Machine-learning estimates, not calculations

crystal & symmetry & case & method & result \\
\hline
YF3 & Pnma & interstitial boron diffusion, orthorhombic, charge +1 & ML-HSE06 & long-range migration barrier 1.04 eV \\
C & Fd-3m & migration of interstitial B, diamond-cubic, charge +3 & ML-r2SCAN & migration enthalpy 1.26 eV \\
ZrO2 & P42/nmc & +2 state of interstitially diffusing Zn, tetragonal & estimated r2SCAN & hopping barrier for long-range diffusion 1.74 eV \\
ZnO & P63mc & Ni migration by the interstitial mechanism, wurtzite, charge 0 & ML-estimated r2SCAN & hopping barrier for long-range diffusion 0.75 eV \\